Output of a DFT surrogate for possibly hypothetical materials (not first-principles results)

Calculations on Li3CoF6 [Pnn2] with ML-HSE06 yield a high-frequency dielectric constant ε∞ of 2.28.

With ML-r²SCAN+rVV10, we obtain for Mg2GeTe4 [Fd-3m] a bulk modulus B of 44.3 GPa.

With ML-HSE06+SOC, we obtain for In0.8125Ga0.1875As0.375P0.625/InAs0.125P0.875 on InP(001) (remark: this method failed a lab check) a valence-band offset (In0.8125Ga0.1875As0.375P0.625 minus InAs0.125P0.875) of 0.12 eV.

With ML-r2SCAN, we obtain for the (105) surface of Mn2IrAl [P4/mmm] a WF of 4.64 eV.

With ML-r2SCAN, we obtain for a pair of Se_Pd and Pd_Se antisite defects in PdSe [Pm-3m] (charge: 0) an energy cost of swapping two nearby atoms of 2.34 eV.

Calculations on amorphous W43Mg29Ga21Sn7 oxide with ML-r²SCAN+rVV10 (remark: a learned potential made the glass) yield a formation energy per atom (E_form) of -2.33 eV atom⁻¹.

Calculations on Cu(100) [Fm-3m]/NdGa2(0001) [P6/mmm], fit 4 with ML-r²SCAN+rVV10 (remark: this method failed a lab check) yield a work of separation of 2.82 J m⁻².

Calculations on C15H13I2CoN5Se [P-1] with ML-r²SCAN+rVV10 yield an estimated Eg of 1.45 eV.

Calculations on the (110) surface of AgFe2GaTe4 [I-42m] with ML-r²SCAN+rVV10 yield a surface energy of 0.48 J m⁻².

With ML-r²SCAN with HSE06 band edges, we obtain for H_i in Ag2O3 [Fdd2] (remark: further charges may be stable) a trap level Et − Ev (+/0) of 1.65 eV.

Calculations on the (010) surface of LiBaSnTaO6 [P-1] (from the bulk band edges) with ML-r2SCAN yield an ionisation energy of 6.39 eV.

With an ML model of the study of adsorption in HSE06+D4 (starting from r²SCAN's structures), we obtain for the (31-1) surface of Ca5N3 [C2/m] a H adsorption energy (HSE06+D4) of -1.32 eV.

Calculations on Cs5LaBi4Te10 [C2/m] with ML-HSE06 yield an estimated Eg of 1.87 eV.

With ML-r2SCAN, we obtain for the (211) surface of GaAlO3 [Imma] a surface energy of 1.46 J m⁻².

Calculations on Zn7Be8NiS16 [P1] with ML-G0W0 with spin-orbit coupling yield an estimated Eg of 2.14 eV.

Calculations on the (100) surface of Al2HfO5 [Cmcm] (from the bulk band edges) with ML-r2SCAN yield an ionisation energy of 6.49 eV.

Calculations on the (310) surface of ScZr4SbO12 [Fdd2] with ML-r2SCAN yield a surface energy of 1.30 J m⁻².

Calculations on the (011) surface of CaAlP [Pnma] with ML-r2SCAN yield a WF of 2.69 eV.

With ML-HSE06+SOC, we obtain for the GaSb/GaxAl1−xSb (x = 0.0625) heterojunction (substrate: InAs(001)) (remark: this method failed a lab check) a conduction-band offset (Ga0.0625Al0.9375Sb minus GaSb) of 0.36 eV.

Calculations on the MoB(001) [I41/amd]/LiTa3O8(010) [C2/c] interface with ML-r²SCAN+rVV10 with HSE06 band edges (remark: this method failed a lab check) yield an n-type Schottky barrier height of 0.90 eV.

With ML-r2SCAN, we obtain for Sc3Ni2Cu2As4 [Pm] a free-carrier plasma frequency of 2.23 eV.

With ML-r²SCAN+rVV10, we obtain for CsRbBa2Ag2Br8 [P-1] a hole mass of 4.0 m_0.

With ML-r2SCAN, we obtain for MgAlSbTe [Pca21] a static k value of 9.6.

Calculations on melt-quenched amorphous S0.89Sb0.11 with ML-r²SCAN+rVV10 (remark: a learned potential made the glass) yield a formation energy per atom (E_form) of 0.04 eV atom⁻¹.

Calculations on the NiSi2(110)–1L InSe interface with ML-r²SCAN+rVV10 with HSE06 band edges (remark: this method failed a lab check) yield an n-type Schottky barrier height of 0.52 eV.

Calculations on the (010) surface of Gd2Zr2O7 [P21/c] with ML-r2SCAN yield a surface energy of 1.03 J m⁻².

With ML-r²SCAN on a learned potential's paths, we obtain for gallium vacancy migration in GaO(OH) [R3m] (ion charge: 3, path: the easiest) a migration barrier of 1.27 eV.

Calculations on amorphous Si₀.₀₆₆C₀.₉₃₄:H (24 at.% H, 2.106 g/cc) with ML-r²SCAN+rVV10 (remark: a learned potential made the glass) yield a Young's modulus of 184 GPa.

With ML-r2SCAN, we obtain for weberite-type Dy3TaO7 [C2221] (for T = 300 K) a kL (no isotope scattering) of 2.60 W m⁻¹ K⁻¹.

With ML-r2SCAN, we obtain for amorphous Mg58Si42 oxynitride with 6% N (remark: a learned potential made the glass) an estimated electronic band gap taking tail states into account of 3.68 eV.

Calculations on melt-quenched amorphous Se0.5W0.31Ca0.19 with ML-r²SCAN+rVV10 (remark: a learned potential made the glass) yield a formation energy per atom (E_form) of -0.71 eV atom⁻¹.

Calculations on Al5Zn4BiIrO16 [P-1] with ML-r2SCAN (remark: without LO-TO splitting) yield an ω_max(Γ) of 761 1/cm.